Values estimated by a neural network (not simulated directly).

Ta4RuP (P4/n) by ML-DFT-r2SCAN => Poisson ratio 0.31
MgZr2Zn2 (P4/mbm) by ML-DFT-r2SCAN => Poisson ratio 0.27
SrAs (Immm) by ML-r²SCAN+rVV10 => Poisson ratio 0.28
Pd5AsSe (P4/mmm) by ML-DFT-r2SCAN => Poisson ratio 0.42
Rh₆CaSiAs₃ (P-6m2) by ML-DFT-r2SCAN => Poisson ratio 0.33
Ga2Sc2Sb2O9 (Pbam) by ML-DFT-r2SCAN => Poisson ratio 0.27
Ag₃O (P-31m) by ML-DFT-r2SCAN => Poisson ratio 0.38
FeMnBa₂S₅ (Cmc2₁) by ML-r²SCAN+rVV10 => Poisson ratio 0.30
Ga₇La₃Si₂ (R-3m) by ML-DFT-r2SCAN => Poisson ratio 0.25
Ga₆AsAg₅ (Cmmm) by ML-DFT-r2SCAN => Poisson ratio 0.41
FeLiGeP (F-43m) by ML-DFT-r2SCAN => Poisson ratio 0.23
SrGeAl₂S₆ (P1) by ML-DFT-r2SCAN => Poisson ratio 0.28
YSr₄Si₃ (I4/mcm) by ML-DFT-r2SCAN => Poisson ratio 0.22
Ni₃Cu₃Ce₃Ge₇ (Cmmm) by ML-DFT-r2SCAN => Poisson ratio 0.25
Ti₂SiN₄ (Cmcm) by ML-DFT-r2SCAN => Poisson ratio 0.24
LaTi2Co2 (I4/mmm) by ML-DFT-r2SCAN => Poisson ratio 0.36
Ga₂Pd₄YCa (P-6m2) by ML-DFT-r2SCAN => Poisson ratio 0.32
Hf2RuIr (P4/mmm) by ML-DFT-r2SCAN => Poisson ratio 0.35
IrYVMg (F-43m) by ML-DFT-r2SCAN => Poisson ratio 0.32
AlAgAs₂S₆ (Fdd2) by ML-DFT-r2SCAN => Poisson ratio 0.30
CuPS (Pnma) by ML-DFT-r2SCAN => Poisson ratio 0.29
K2AgF4 (Cmce) by ML-DFT-r2SCAN => Poisson ratio 0.35
GaMgLi₂ (R-3m) by ML-DFT-r2SCAN => Poisson ratio 0.19
In₃Cu₂RhCa₃ (P-62m) by ML-DFT-r2SCAN => Poisson ratio 0.33
Eu2SnSi2O7 (Ibam) by ML-DFT-r2SCAN => Poisson ratio 0.29
Pt₂PdZnSe₆ (Cmmm) by ML-DFT-r2SCAN => Poisson ratio 0.35
BiIn₂Y₆Te₃ (C2/m) by ML-r²SCAN+rVV10 => Poisson ratio 0.27
GeTiO₄ (Cmmm) by ML-DFT-r2SCAN => Poisson ratio 0.27
Co₂SbP (P-3m1) by ML-DFT-r2SCAN => Poisson ratio 0.27
Al₄RhCo₂ (R-3m) by ML-DFT-r2SCAN => Poisson ratio 0.25
NiCoV₂ (P4/mmm) by ML-DFT-r2SCAN => Poisson ratio 0.32
Cr₂CaSb₂O₇ (R32) by ML-DFT-r2SCAN => Poisson ratio 0.32